Surrogate-model predictions

## 3C-SiC (space group F-43m), I on Si's site next to P on Si's site
ML-predicted HSE06 results
pairing energy (neutral defects, isolated defects minus complex): 0.49 eV

## molybdenite (molybdenum disulfide) (space group P6₃/mmc, hexagonal), pair made of a substitutional Zn impurity at the Mo site and a substitutional Se impurity at the S site (ZnMo–SeS)
ML-predicted HSE06 results
remark: shallow levels aren't counted
(-/2-) defect level above the top of the valence band: 0.67 eV

## α-quartz silica, pair made of an interstitial Na atom and an interstitial K atom (Naᵢ–Kᵢ)
ML-estimated HSE06 results
remark: shallow levels aren't counted
(2+/0) defect level above the top of the valence band: 5.13 eV

## fluorite-type calcium fluoride (space group Fm3̄m, cubic), Sᵢ diffusion, net charge 0
ML-r2SCAN results
migration barrier: 0.62 eV

## monoclinic hafnium oxide (space group P2₁/c, monoclinic), pair made of an interstitial N atom and a substitutional La impurity at the Hf site (Nᵢ–La_Hf)
surrogate HSE06 results
remark: shallow levels aren't counted
(3+/2+) defect level below the bottom of the conduction band: 5.38 eV

## alpha-alumina (space group R3̄c, rhombohedral), pair made of an interstitial Cu atom and an Al monovacancy (Cuᵢ–V_Al)
ML-predicted HSE06 results
remark: shallow levels aren't counted
(+/0) defect level above the top of the valence band: 1.1 eV

## fcc copper (space group Fm3̄m, cubic), Cu-vacancy-assisted migration of Cu-site Fe
ML-estimated r2SCAN results
migration barrier: 0.8 eV

## IGZO (space group P2/m, monoclinic), pair made of a substitutional P impurity at the In site and a substitutional Mg impurity at the Ga site (PIn–MgGa), atomically ordered alloy
surrogate HSE06 results
remark: shallow levels aren't counted
(2+/+) defect level above the top of the valence band: 0.01 eV